Throughout this document, values are a machine-learned model's estimates of what the named functional would produce, not calculations or measurements. Some random noise has been added.

The pair binding energy (neutral defects, energy cost of separating the pair) that surrogate HSE06 hybrid DFT assigns to the barium-niobium pair (Ba_Si–Nb_i) in β-Si3N4 (P63/m, no. 176) is about 8.22 eV.
Note on a complex of Sb replacing Cd and a Cu interstitial defect in cubic CdTe: pairing energy (positive if bound) for neutral defects with surrogate HSE06 hybrid DFT is 0.8 eV.
Our surrogate HSE06 hybrid DFT estimate of the complex binding energy for neutral pair from neutral constituents (positive = bound) for the carbon–oxygen complex (C_Ga–O_i) in beta-Ga2O3 is about 2.1 eV.
Result for Pd on B's site next to interstitial Li in cubic BAs (F-43m), surrogate HSE06 hybrid DFT level, E_b (neutral defects, isolated defects minus complex): 0.7 eV.
In surrogate HSE06 hybrid DFT, the association energy (energy cost of separating the pair) for neutral defects associated with interstitial Al paired with interstitial Mo (Al(i)–Mo(i)) in hexagonal BN is 2.5 eV.
For a complex of a N dopant on an O site and a C dopant on an O site in rutile (O2Ti), the binding energy (positive if they attract) (between neutral defects) at the surrogate HSE06 hybrid DFT level of theory is 1.82 eV.
Going by surrogate HSE06 hybrid DFT, the E_bind for neutral defects (> 0 is attractive) for an Y atom occupying an In lattice site complexed with a vanadium interstitial defect in zinc-blende indium monophosphide (F4̄3m) should be about 0.8 eV.
Turning to Br occupying one Se site directly beside Pt at a site normally held by W in single-layer WSe₂, the surrogate HSE06 hybrid DFT pairing energy (isolated neutral defects minus neutral pair, positive if bound) amounts to 2.3 eV.
For reference, the surrogate HSE06 hybrid DFT pair binding energy for neutral defects (positive = bound) for a vacancy of Si next to Y on Si's site in Si2N2O (Cmc21) is about 4.3 eV.
For a system consisting of the nitrogen–nitrogen complex (N_O–N_O) in baddeleyite (ZrO2), the surrogate HSE06 hybrid DFT binding energy (positive if they attract) (between neutral defects) is about -0.1 eV.
Evaluating the association energy (neutral pair from neutral constituents, energy released on pairing) for Cl on O's site next to Hf on Mg's site in MgO (Fm-3m) with surrogate HSE06 hybrid DFT gives -1.2 eV.
Property: binding energy (positive if they attract) (between neutral defects); system: As on Al's site next to Se on O's site in theta-Al2O3 (C2/m); surrogate HSE06 hybrid DFT value: 0.7 eV.
This section concerns the (Bi_B + Al_i) complex in cubic boron arsenide, whose binding energy (positive if they attract) (between neutral defects) in surrogate HSE06 hybrid DFT is -0.4 eV.
In this work, the complex binding energy for neutral defects (positive = bound) for an Au–S defect pair (Au_i–S_i) in o-HfO2 (Pca2_1, #29) at the surrogate HSE06 hybrid DFT level is about 1.7 eV.
At the surrogate HSE06 hybrid DFT level, the binding energy Eb for neutral defects (energy released on pairing) for the Ni-Mn pair (Ni_Zn–Mn_i) in zincblende ZnTe is 1.81 eV.
